Machine-learning estimates, not calculations

Q: What does ML-predicted HSE06 give for the Zr-Sn pair (Zr_B–Sn_B) in c-BN?
A: The binding energy for (Sn_B-Zr_B)′ from Sn_B′ + Zr_B^{×} (> 0 is attractive) is 1.62 eV.

Q: What does ML-HSE06 give for the C-B pair (C_i–B_Al) in α-Al2O3 (R-3c)?
A: The binding energy for (B_Al-C_i)^{×} from B_Al^{×} + C_i^{×} (> 0 is attractive) is 1.95 eV.

Q: What does ML-HSE06 give for the Fe-As pair (Fe_i–As_Si) in 3C-SiC (F-43m)?
A: The binding energy for (As_Si-Fe_i)^{••} from As_Si^{•} + Fe_i^{•} (> 0 is attractive) is -0.53 eV.

Q: What does estimated HSE06 give for Ba on Zr's site next to Re on Zr's site in monoclinic ZrO2 (P21/c)?
A: The binding energy for neutral pair from neutral constituents (> 0 is attractive) is 4.41 eV.

Q: What does ML-predicted HSE06 give for the Mn-B pair (Mn_i–B_Ge) in zinc-blende Si0.5Ge0.5 (F-43m) (ordered arrangement of the alloy atoms)?
A: The binding energy for Fermi energy at mid-gap (> 0 is attractive) is 0.56 eV.

Q: What does estimated r2SCAN give for N migration by the interstitial mechanism in HfO2 (Pca21) (polar orthorhombic, charge +3)?
A: The migration barrier is 0.94 eV.

Task: estimate the ML-HSE06 result for the Cl-Te pair (Cl_i–Te_Ge) in diamond-cubic Ge (remark: shallow levels aren't counted).
Answer: (+/2+) thermodynamic transition level above the valence band edge 0.1 eV

Q: What does estimated HSE06 give for F on P's site next to Te on P's site in zinc-blende GaP (F-43m)?
A: The binding energy for (F_P-Te_P)^{•••} from F_P^{••} + Te_P^{•} (> 0 is attractive) is -0.4 eV.

Task: estimate the ML-estimated HSE06 result for interstitial Li next to interstitial Ni in β-Ga2O3 (C2/m) (remark: shallow levels aren't counted).
Answer: (2+/3+) thermodynamic transition level above the valence band edge 2.15 eV

Task: estimate the ML-HSE06 result for the Se-Mn pair (Se_O–Mn_Zr) in ordered Hf0.5Zr0.5O2 (Pc) (ordered arrangement of the alloy atoms) (remark: shallow levels aren't counted).
Answer: (4-/3-) thermodynamic transition level above the valence band edge 5.47 eV

Q: What does ML-predicted HSE06 give for the Sc-P pair (Sc_Si–P_Si) in α-quartz SiO2 (remark: shallow levels aren't counted)?
A: The (0/+) thermodynamic transition level above the valence band edge is 0.57 eV.

Q: What does ML-estimated HSE06 give for Ga on F's site next to S on F's site in CaF2 (Fm-3m) (remark: shallow levels aren't counted)?
A: The (2-/-) thermodynamic transition level below the conduction band edge is 2.69 eV.

Task: estimate the surrogate HSE06 result for the C-Be pair (C_O–Be_Ge) in α-quartz GeO2 (remark: shallow levels aren't counted).
Answer: (-/0) thermodynamic transition level above the valence band edge 4.65 eV

Task: estimate the ML-predicted HSE06 result for C on O's site next to Zr on Ti's site in rutile TiO2 (P42/mnm).
Answer: binding energy for (C_O-Zr_Ti)^{••••} from C_O^{••••} + Zr_Ti^{×} (> 0 is attractive) -0.05 eV

Task: estimate the ML-predicted HSE06 result for the S-B pair (S_N–B_Si) in beta-Si3N4 (P63/m).
Answer: binding energy for neutral pair from neutral constituents (> 0 is attractive) 5.66 eV

Q: What does estimated HSE06 give for Mg on La's site next to Y on La's site in hexagonal La2O3 (P-3m1)?
A: The binding energy for (Mg_La-Y_La)′ from Mg_La′ + Y_La^{×} (> 0 is attractive) is 0.13 eV.

Task: estimate the ML-HSE06 result for the Ga-Al pair (Ga_Mo–Al_Mo) in 2H-MoS2 (P63/mmc) (remark: shallow levels aren't counted).
Answer: (3-/2-) thermodynamic transition level below the conduction band edge 0.49 eV

Q: What does ML-predicted r2SCAN give for diffusion of the Nb_Si-Vac_Si complex in fluorite-type CoSi2?
A: The migration barrier is 2.04 eV.

Q: What does ML-predicted HSE06 give for Ba_i migration in zircon-type ZrSiO4 (charge state +2)?
A: The migration barrier is 0.56 eV.

Task: estimate the ML-estimated HSE06 result for F on P's site next to Ga on P's site in zinc-blende InP (F-43m) (remark: shallow levels aren't counted).
Answer: (+/2+) thermodynamic transition level above the valence band edge 0.33 eV

Task: estimate the estimated HSE06 result for As on O's site next to a vacancy of Sn in rutile SnO2 (P42/mnm) (remark: shallow levels aren't counted).
Answer: (3+/4+) thermodynamic transition level above the valence band edge 1.23 eV

Task: estimate the ML-estimated HSE06 result for the F-Mg pair (F_i–Mg_C) in cubic diamond (C).
Answer: binding energy for Fermi energy at mid-gap (> 0 is attractive) 2.17 eV

Task: estimate the ML-estimated HSE06 result for the N-Pd pair (N_i–Pd_Si) in diamond cubic Si (Fd-3m).
Answer: binding energy for (Pd_Si-N_i)′ from Pd_Si′ + N_i^{×} (> 0 is attractive) 1.5 eV

Task: estimate the ML-estimated HSE06 result for the W-Al pair (W_Y–Al_Y) in cubic Y2O3 (Ia-3).
Answer: binding energy for (Al_Y-W_Y)^{•••} from Al_Y^{×} + W_Y^{•••} (> 0 is attractive) 0.73 eV